Surrogate-model predictions

Task: estimate the estimated r2SCAN+rVV10 result for P-3m1 MgO2H2(0001) on Fm-3m SrCl2(111).
Answer: work of separation 0.18 J/m²

Task: estimate the estimated r2SCAN+rVV10 result for Ti₃AlC (111) (Pm3̄m)/WS₂ (0001) (P6₃/mmc) (remark: this method failed a lab check: work of separation).
Answer: work of separation 1.37 J/m²

Task: estimate the estimated r2SCAN+rVV10 result for LaS (100) (Fm3̄m)/Ni₃Si (110) (Pm3̄m).
Answer: work of separation 2.59 J/m²

Q: What does estimated r2SCAN+rVV10 give for P63/mmc Co(10-11) on R-3 ZnPtF6(01-12) (remark: this method failed a lab check: work of separation)?
A: The work of separation is 0.97 J/m².

Task: estimate the estimated r2SCAN+rVV10 result for Cmcm Zr3AlN(010) on P4/mmm FePd(101).
Answer: work of separation 4.11 J/m²

Q: What does estimated r2SCAN+rVV10 give for InBi (001) (P4/nmm)/ScS (100) (Fm3̄m)?
A: The work of separation is 0.52 J/m².

Task: estimate the estimated r2SCAN+rVV10 result for Fd-3m NdPt2(100) on P-3m1 Co2AlSi2(01-11).
Answer: work of separation 3.23 J/m²

Q: What does estimated r2SCAN+rVV10 give for the interface between TiAl (101) and OsO₂ (110) (remark: this method has passed no lab check, and failed one on pairs that react)?
A: The work of separation is 4.18 J/m².